Surrogate-model predictions

With ML-predicted hybrid DFT (HSE06), we obtain for Ba on Hf's site next to interstitial N in monoclinic HfO2 (space group P21/c) a pairing energy (neutral defects, positive means attraction) of 3.23 eV.